Properties predicted by machine learning for materials that may not exist (not first-principles results).

## AuLaOP (P3̄, trigonal)
ML-r²SCAN results
R(550 nm): 31.6 %

## PPt₂Sn (R3̄m, rhombohedral)
ML-r²SCAN results
R(550 nm): 60.6 %

## Mn3Cu (P63/mmc)
ML-r²SCAN results
R(550 nm): 50.2 %

## Ga2SnTe (R-3m)
ML-r²SCAN results
R(550 nm): 57.3 %